## YLiBr4 (space group P21/c, No. 14), (011) facet
ML-r2SCAN+rVV10 results
ionization energy: 7.6 eV

## ScBi3O6 (space group Ia-3, No. 206), (111) facet
ML-r²SCAN results
ionization energy: 5.0 eV

## LiCu3Zr2O6 (space group P63/mcm), (10-12) surface
ML-r²SCAN results
ionization energy: 4.9 eV

## Lu2SnSe4 (space group Pnma, No. 62), (100) facet
ML-r²SCAN results
ionization energy: 5.1 eV